Surrogate-model predictions

formula & symmetry & case & method & result \\
\hline
Ga2O3 & C2/m & interstitial W diffusion, β-phase, charge +3 & ML-predicted r2SCAN & migration barrier 1.39 eV \\
HfO2 & P21/c & nitrogen migration by the interstitial mechanism, monoclinic, charge -3 & surrogate r2SCAN & activation energy for migration 2.07 eV \\
SiC & - & Cd on interstitial sites in charge state +2, 3C & estimated r2SCAN & long-range migration barrier 1.94 eV \\
SnO2 & P42/mnm & C hopping via vacancies, rutile, on O's site, paired with a vacancy of O, charge -2 & ML-estimated r2SCAN & hopping barrier for long-range diffusion 3.01 eV \\
SrTiO3 & - & interstitial Mo [+3], tetragonal & ML-r2SCAN & long-range migration barrier 2.19 eV \\
BN & F-43m & calcium hopping via vacancies, zinc-blende, on B's site, paired with a vacancy of B, charge -4 & ML-estimated r2SCAN & energy barrier for diffusion (excluding formation) 3.49 eV \\
Al2O3 & R-3c & vacancy-mediated Nb_Al (V_Al partner) in charge state -1, corundum & ML-r2SCAN & hopping barrier for long-range diffusion 2.72 eV \\
Si3N4 & - & Zn_i(0), β-phase & estimated r2SCAN & migration barrier 0.14 eV \\
bcc W & - & Bi_W-V_W pair & ML-estimated r2SCAN & hopping barrier for long-range diffusion 2.28 eV \\
La2O3 & P-3m1 & Ni on interstitial sites in charge state +1, hexagonal & ML-estimated r2SCAN & activation energy for migration 0.66 eV \\
Si2N2O & Cmc21 & interstitially diffusing Re, q = +3, orthorhombic & estimated r2SCAN & kinetic barrier to long-range diffusion 1 eV \\
zinc-blende ZnSe & - & Ta in interstitial configuration [+1] & ML-estimated r2SCAN & migration energy 1.17 eV \\
ZrO2 & - & Zr-site Al with an adjacent Zr vacancy [-5], tetragonal & ML-HSE06 & diffusion barrier 2.67 eV \\
ZnS & F-43m & N(S) diffusing via V(S) [+3], zinc-blende & ML-predicted r2SCAN & migration energy 1.75 eV \\
TaN & P-6m2 & As on the Ta site paired with a Ta vacancy, WC-type & ML-predicted r2SCAN & migration barrier 3.26 eV \\
LaAlO3 & - & Re_i [0], rhombohedral & estimated HSE06 & rate-limiting migration barrier 1.68 eV \\
wurtzite GaN & - & diffusing Co interstitials carrying total charge 0 & ML-estimated r2SCAN & migration barrier 0.7 eV \\
In2O3 & Ia-3 & Al in interstitial configuration [+1], bixbyite & ML-predicted HSE06 & energy barrier for diffusion (excluding formation) 1.36 eV \\
Mo & Im-3m & substitutional Cl on the Mo sublattice diffusing with a Mo vacancy, bcc & ML-estimated r2SCAN & migration enthalpy 1.44 eV \\
YF3 & Pnma & interstitially diffusing Be carrying total charge +2, orthorhombic & surrogate HSE06 & migration energy 0.98 eV \\
zinc-blende InP & - & mobile interstitial Ru in charge state +4 & surrogate r2SCAN & long-range migration barrier 2.1 eV \\
C & Fd-3m & iron migration by the interstitial mechanism, diamond-cubic, charge 0 & ML-estimated r2SCAN & migration barrier 1.25 eV \\
Y3Al5O12 & Ia-3d & Fe migration by the interstitial mechanism, garnet, charge +2 & estimated r2SCAN & long-range migration barrier 0.77 eV \\
YOF & R-3m & migration of interstitial Au, rhombohedral, charge +2 & ML-HSE06 & kinetic barrier to long-range diffusion 1.69 eV \\